Machine-learning estimates, not calculations

At the ML-predicted r2SCAN level, migration of the C(In)–Vac(In) pair in bixbyite In2O3 (2- charge state) shows a migration barrier of 2.52 eV. According to ML-HSE06, the Na(Hf)-La(Hf) complex in monoclinic HfO2 has a binding energy for La(Hf)′ + Na(Hf)^× → (La(Hf)-Na(Hf))′ (> 0 is attractive) of 0.88 eV. According to ML-predicted HSE06, O on N's site next to Zr on Al's site in wurtzite AlN [P63mc] (remark: shallow levels aren't counted) has a trap level Et − Ev (-/0) of 4.83 eV. According to ML-predicted HSE06, the Li(i)-H(i) complex in low quartz (SiO2) (remark: shallow levels aren't counted) has a trap depth Ec − Et (0/2+) of 4.19 eV. According to ML-estimated HSE06, the Si(Ge)-Se(Ge) complex in Ge has a binding energy for neutral pair from neutral constituents (> 0 is attractive) of 0 eV. At the ML-predicted HSE06 level, the Mn(i)-S(C) complex in C [Fd-3m] (remark: shallow levels aren't counted) shows a trap level Et − Ev (3+/4+) of 0.16 eV. At the ML-predicted HSE06 level, Y on Ga's site next to interstitial Li in zinc-blende GaAs [F-43m] shows a binding energy for Y(Ga)^× + Li(i)^• → (Y(Ga)-Li(i))^• (> 0 is attractive) of 0.1 eV. According to estimated r2SCAN, migration of the N(Si)–Vac(Si) pair in 3C-SiC (1- charge state) has a migration barrier of 5.83 eV. According to estimated HSE06, Sr on Cu's site next to interstitial Be in Cu2O [Pn-3m] has a binding energy for neutral pair from neutral constituents (> 0 is attractive) of 0.53 eV. At the ML-predicted HSE06 level, the Li(Mg)-Hf(Mg) complex in MgO shows a binding energy for neutral pair from neutral constituents (> 0 is attractive) of 6.02 eV. According to surrogate HSE06, the P(Zr)-Fe(Hf) complex in ZrHfO4 [Pc] (ordered alloy phase) (remark: shallow levels aren't counted) has a trap level Et − Ev (3-/-) of 4.59 eV. According to ML-HSE06, the Si(Ga)-B(Ga) complex in GaSb has a binding energy for B(Ga)^× + Si(Ga)^• → (B(Ga)-Si(Ga))^• (> 0 is attractive) of -0.04 eV. According to estimated HSE06, the I(Te)-Ga(Cd) complex in CdTe has a binding energy for EF = Ev + Eg/2 (> 0 is attractive) of -0.35 eV. According to estimated HSE06, the Zn(Ga)-Y(Ga) complex in β-Ga2O3 has a binding energy for Y(Ga)^× + Zn(Ga)^• → (Y(Ga)-Zn(Ga))^• (> 0 is attractive) of 0.1 eV. According to ML-HSE06, F on O's site next to interstitial Co in α-Al2O3 [R-3c] has a binding energy for neutral pair from neutral constituents (> 0 is attractive) of 2.2 eV. According to surrogate HSE06, the Vac(La)-Y(Al) complex in rhombohedral perovskite AlLaO3 has a binding energy for p-type limit, EF = Ev (> 0 is attractive) of 0.9 eV. According to ML-estimated HSE06, the Ta(Sn)-C(O) complex in tetragonal rutile SnO2 (remark: shallow levels aren't counted) has a trap level Et − Ev (0/3+) of 2.14 eV. According to surrogate HSE06, Li on Ga's site next to N on P's site in zinc-blende GaP [F-43m] (remark: shallow levels aren't counted) has a trap level Et − Ev (-/0) of 0.17 eV. At the estimated HSE06 level, Mo(i) migration in monoclinic ZrO2 (1+ charge state) shows a migration barrier of 2.85 eV. According to estimated HSE06, Sn on B's site next to interstitial Co in cubic BAs [F-43m] (remark: shallow levels aren't counted) has a trap depth Ec − Et (+/2+) of 0.81 eV. At the estimated HSE06 level, Li on In's site next to Mg on Zn's site in InGaZnO4 [P2/m] (an ordered alloy) shows a binding energy for Li(In)′′ + Mg(Zn)^× → (Li(In)-Mg(Zn))′′ (> 0 is attractive) of 0.03 eV. At the ML-estimated r2SCAN level, Al(i) migration in InP (1+ charge state) shows a migration barrier of 1.22 eV. At the ML-HSE06 level, the Mg(Si)-Be(Ge) complex in zincblende SiGe (ordered alloy phase) shows a binding energy for n-type limit, EF = Ec (> 0 is attractive) of -1.21 eV. At the ML-estimated HSE06 level, the Zr(La)-W(La) complex in A-type La2O3 shows a binding energy for W(La)^•• + Zr(La)^• → (W(La)-Zr(La))^••• (> 0 is attractive) of 0.21 eV. At the ML-HSE06 level, the Zr(Si)-Al(Si) complex in Si2N2O [Cmc2_1] shows a binding energy for neutral pair from neutral constituents (> 0 is attractive) of 0.24 eV. At the ML-predicted HSE06 level, the Be(i)-Ga(Zn) complex in ZnSe shows a binding energy for neutral pair from neutral constituents (> 0 is attractive) of 0.74 eV. At the ML-predicted r2SCAN level, migration of the Te(O)–Vac(O) pair in bixbyite Sc2O3 (2+ charge state) shows a migration barrier of 2.57 eV. At the ML-estimated HSE06 level, the Sn(Ti)-Sn(Ti) complex in rutile TiO2 [P4_2/mnm] shows a binding energy for Sn(Ti)^× + Sn(Ti)^× → (Sn(Ti)-Sn(Ti))^× (> 0 is attractive) of -0.14 eV. At the ML-estimated HSE06 level, the Cu(i)-Pt(Si) complex in Si (remark: shallow levels aren't counted) shows a trap level Et − Ev (0/+) of 0.47 eV. At the estimated HSE06 level, migration of the P(O)–Vac(O) pair in bixbyite Y2O3 (1- charge state) shows a migration barrier of 2.94 eV. At the ML-predicted HSE06 level, the Se(i)-Ca(W) complex in 2H-WSe2 (remark: shallow levels aren't counted) shows a trap level Et − Ev (0/+) of 0.14 eV. According to surrogate HSE06, C on O's site next to F on O's site in rutile GeO2 [P42/mnm] (remark: shallow levels aren't counted) has a trap level Et − Ev (-/0) of 2.57 eV.